Neural-network predictions (not first-principles results)

Task: estimate the ML model of an optimally tuned hybrid with spin-orbit coupling result for CaMgCdHgS4 [I-42m].
Answer: estimated band gap 3.19 eV

Q: What does ML-HSE06 give for Rb3CeDy2S6 [C2/m] (remark: 4f levels left out)?
A: The estimated band gap is 2.88 eV.

Task: estimate the ML-HSE06 result for K3Na3Fe2Ag2Cl14 [Cm].
Answer: estimated band gap 2.10 eV

Task: estimate the ML-HSE06 result for Sr2InRuO6 [P21/c, No. 14].
Answer: estimated band gap 2.51 eV

Q: What does ML-HSE06 give for Ga7SiCN7 [R3m, No. 160]?
A: The estimated band gap is 3.11 eV.

Q: What does ML-G0W0 with spin-orbit coupling give for SrHf(PO4)2 [C2/m]?
A: The estimated band gap is 8.22 eV.

Task: estimate the ML-HSE06 result for C6H2NF5 [Cc, No. 9].
Answer: estimated band gap 4.47 eV

Task: estimate the ML-HSE06 result for Ca5PbO6 [C2/m, No. 12].
Answer: estimated band gap 4.02 eV

Q: What does ML-HSE06 give for Mg2CdZn2S5 [Cm]?
A: The estimated band gap is 3.38 eV.

Task: estimate the ML-HSE06 result for CaLa2O4 [I-42d, No. 122].
Answer: estimated band gap 5.24 eV

Task: estimate the ML-HSE06 result for MgFe2As2 [P-4m2, No. 115].
Answer: estimated band gap 0.30 eV

Q: What does ML-HSE06 give for Sc3AsSeS [P3m1]?
A: The estimated band gap is 0.00 eV.

Task: estimate the ML-GW (G0W0 from r²SCAN) result for Ba3Lu2Ti2Pb2O14 [Cmmm, No. 65].
Answer: estimated band gap 2.89 eV

Q: What does ML-HSE06 give for YLa2Mn3O11 [Pm-3n, No. 223]?
A: The estimated band gap is 0.00 eV.

Q: What does ML-HSE06 give for TaSBr [C2/m]?
A: The estimated band gap is 0.18 eV.

Task: estimate the ML-HSE06 result for RbScSnO4 [Pm, No. 6].
Answer: estimated band gap 4.50 eV

Task: estimate the ML-HSE06 result for In4ClF3 [R3, No. 146].
Answer: estimated band gap 1.98 eV

Q: What does ML-HSE06 give for RuGa2Te2 [Ibam, No. 72]?
A: The estimated band gap is 0.26 eV.

Task: estimate the ML-HSE06 result for Li3Ir [P63/mmc].
Answer: estimated band gap 0.00 eV

Task: estimate the ML-G0W0 with spin-orbit coupling result for BaMo2O7 [P21/c, No. 14].
Answer: estimated band gap 5.53 eV

Task: estimate the ML-PBE0 result for YGaO3 [P-1, No. 2].
Answer: estimated band gap 5.94 eV

Task: estimate the ML-DD-r²SCANH with spin-orbit coupling result for AgBr [P63mc, No. 186].
Answer: estimated band gap 3.31 eV

Task: estimate the ML-HSE06 result for Cs8Na2Zn6Pb3S14 [C2/m].
Answer: estimated band gap 2.93 eV

Task: estimate the ML-DD-r²SCANH with spin-orbit coupling result for Sc18Mo2TeO36 [P-3].
Answer: estimated band gap 4.62 eV

Task: estimate the ML-HSE06 result for MgP4Se8 [P63/mmc, No. 194].
Answer: estimated band gap 1.95 eV

Q: What does ML-HSE06 give for GeV2S6 [Ibam]?
A: The estimated band gap is 1.30 eV.

Q: What does an ML model of an optimally tuned hybrid with r²SCAN's spin-orbit coupling give for NaBiTeSe [F-43m, No. 216]?
A: The estimated band gap is 1.40 eV.

Task: estimate the ML-HSE06 result for YVSbO6 [Cc, No. 9].
Answer: estimated band gap 2.92 eV

Q: What does ML-HSE06 give for MgScTeP3 [P63mc, No. 186]?
A: The estimated band gap is 0.50 eV.

Q: What does ML-HSE06 give for Co3Sb(PO4)4 [P21/c]?
A: The estimated band gap is 1.95 eV.

Task: estimate the ML-DD-RSH-CAM with spin-orbit coupling result for Ba6Bi2Te3O18 [Immm, No. 71].
Answer: estimated band gap 3.96 eV

Q: What does ML-HSE06 give for NbRe2N2 [P63/mmc, No. 194]?
A: The estimated band gap is 0.00 eV.